Estimates from a network trained on simulations for materials that may not exist (not first-principles results).

ML MoSSe (S side down)/Cu₃Au(111) by ML-r2SCAN+rVV10 with HSE06 band edges (remark: this method failed a lab check) → electron barrier 0.39 eV
ML MoSSe (Se side down)/aluminum(111) by ML-r2SCAN+rVV10 with HSE06 band edges (remark: this method failed a lab check) → electron barrier 0.68 eV